monoclinic magnesium orthovanadate in P21/c was studied in ML-PBEsol+U, where its static relative permittivity equals 8.2. Within ML-DFT (r2SCAN), hexagonal TaSbF10 in P63/m is found to have a static relative permittivity of 5.01. cubic Cs3VSe4 in I-43m was studied in ML-hybrid DFT (HSE06), where its static relative permittivity equals 7.1. trigonal Li2ZnTi3O8 in P31c was studied in ML-r²SCAN+U, with HSE06's ε∞, where its static relative permittivity equals 32.7. CaMnFe4O8 in R3m was studied in ML-r²SCAN+U and HSE06, where its static relative permittivity equals 16.6. Within ML-DFT (r2SCAN), RbSm(GeO3)2 in C2/c is found to have a static relative permittivity of 9.0. CsNdW2O8 in P31m was studied in ML-DFT (r2SCAN), where its static relative permittivity equals 10.3. InPSeS3 in P1 was studied in ML-r²SCAN and r²SCAN+rVV10, where its static relative permittivity equals 8.8.